formula  space group  functional  RMS Fermi velocity [×10⁵ m/s]
CaZnPd4In2  P-6m2  ML-DFT-r2SCAN  7.86
ThPtSn  P-62m  ML-DFT-r2SCAN  3.57
Zr3Ru4Ga2  Cm  ML-DFT-r2SCAN  3.28
YRh2Sb  P21/m  ML-DFT-r2SCAN  4.49
Ti8Mn12PtRh3  P4/mmm  ML-DFT-r2SCAN  2.46
LaIn2Al3  C2/m  ML-DFT-r2SCAN  5.81
ZrSb2PdO  I4/mcm  ML-DFT-r2SCAN  5.27
La10Zr2Ge6Sb5  Cmmm  ML-DFT-r2SCAN  3.01
ScPt4Al  I4/mmm  ML-DFT-r2SCAN  5.97
CeZrZnRh3  R-3m  ML-DFT-r2SCAN  2.77
Y4MgGa5  P4/mmm  ML-DFT-r2SCAN  5.36
Au2NbAl  Cmcm  ML-DFT-r2SCAN  4.79
MgTi2Co2  P4/mbm  ML-DFT-r2SCAN  2.38
TaRuRhPd  I-4m2  ML-DFT-r2SCAN  4.93
LaRh2Sb  R-3m  ML-DFT-r2SCAN  5.43
Ti3CoTe  P21/m  ML-DFT-r2SCAN  1.82